# Surrogate-model predictions for real and hypothetical materials

ML-r2SCAN+rVV10 run on Nb₃WTe₈ bilayer (remark: this method failed a lab check) finished: work of separation W_sep = 0.37 J/m²
ML-HSE run on NiZn2Pd (P4/mmm) finished: predicted band-gap energy = 0.0 eV
ML-DD-RSH-CAM run on MgSiP10 (I4/mmm), P vacancy (remark: further charges may be stable) finished: E(0/−) - E_VBM = 1.0 eV
ML-HSE06 + spin-orbit coupling run on InAsP (50% P)/In₀.₁₂₅Al₀.₈₇₅As₀.₁₂₅Sb₀.₈₇₅ interface, strained to GaSb (110) (remark: this method failed a lab check) finished: CBM of In₀.₁₂₅Al₀.₈₇₅As₀.₁₂₅Sb₀.₈₇₅ relative to InAs₀.₅P₀.₅ = 1.3 eV